Estimated by a model fitted to DFT

## TiB(101)/Nb₂C(201)
surrogate r2SCAN+rVV10 results
work of separation: 6.5 J/m²

## Li(111)/Rh₂P(111)
surrogate r2SCAN+rVV10 results
work of separation: 2.4 J/m²

## CrB₄(100)/SrN₂O₆(100)
surrogate r2SCAN+rVV10 results
remark: this method failed a lab check: work of separation
work of separation: 2.3 J/m²

## ErMg(110)/Mo₅Si₃(101)
surrogate r2SCAN+rVV10 results
work of separation: 3.2 J/m²

## BaMoO₄(001)/SiS₂(010)
surrogate r2SCAN+rVV10 results
work of separation: 0.3 J/m²

## Rh(001) on MoB2(01−12) (rhombohedral MoB2 structure)
surrogate r2SCAN+rVV10 results
remark: this method has passed no lab check, and failed one on pairs that react
work of separation: 4.8 J/m²

## HfH₂(112)/YNi₂(100)
surrogate r2SCAN+rVV10 results
work of separation: 2.8 J/m²

## TaB₂(10-12)/CuRhO₂(01-12)
surrogate r2SCAN+rVV10 results
remark: this method failed a lab check: work of separation
work of separation: 3.3 J/m²